# Properties predicted by machine learning (not simulated directly)

When BeCl2H6N2 (Pnma, #62) is calculated with ML-HSE06, the clamped-ion dielectric permittivity ε(∞) is 2.46.
When Ba0.5Ca0.5Hf0.25Sn0.75O3/PbTiO3 on SrTiO3(001) is calculated with an ML model of a dielectric-dependent hybrid with spin–orbit coupling (remark: this method failed a lab check), the valence band offset (first layer relative to the second layer) is -1.84 eV.
When HfMnZn17 (R3m) is calculated with ML-r2SCAN, the ħω_p is 3.64 eV.
When 68SnO2·32HfO2 glass is calculated with ML-r²SCAN+rVV10 (remark: a learned potential made the glass), the mass density is 7.45 g/cc.
We ran ML-r²SCAN with HSE06 band edges on K on Li's site in KLiLaNbO5 (P4/nmm) (in the growth that favours it most) (remark: further charges may be stable) and found that its defect formation energy E^f for a mid-gap Fermi level is 1.56 eV.
We ran ML-DD-RSH-CAM on a Zr-for-Y substitution (Zr_{Y}) in O6ScY3 (R-3, #148) (remark: further charges may be stable) and found that its (0/+) level relative to the valence band maximum is 6.60 eV.
We ran ML-r²SCAN+rVV10 on bilayer CrSiTe3 (remark: this method failed a lab check) and found that its interfacial work of separation is 0.274 J/m^2.
When CuLuO3 (P2_1/c, #14) is calculated with ML-r²SCAN+U, the predicted energy gap is 0.70 eV.
When a film of ZrRu2 on AlGaN2(0001) is calculated with ML-r2SCAN, the interfacial energy is 0.55 J/m^2.
When Ge83Sb9S8 glass is calculated with an ML model of a learned potential, the mass density is 4.87 g/cc.
We ran ML-r2SCAN on RbBa2Pt8 (R3m) and found that its E_f is -0.56 eV per atom.
We ran an ML model of an optimally tuned hybrid with spin-orbit coupling on O5Y2Zr (P2_1, #4) and found that its predicted energy gap is 6.38 eV.
When the (210) face of Hf3O3SiZn3 (P4_132, #213) is calculated with ML-r2SCAN, the surface formation energy is 1.28 J/m^2.
When Al0.7Sc0.3O1.5/GaAs is calculated with ML-r²SCAN with hybrid band edges (remark: a learned potential made the glass; this method failed a lab check), the electron injection barrier is 2.33 eV.
We ran ML-r²SCAN+rVV10 on 80.2TiO2-15.6Al2O3-4.2La2O3 glass (mol%) (remark: a learned potential made the glass) and found that its Young's modulus (Y) is 128 GPa.
We ran ML-r2SCAN on a neutral Nb vacancy in TiNb2C2 (R-3m) (Nb-rich) and found that its energy of formation is 5.03 eV.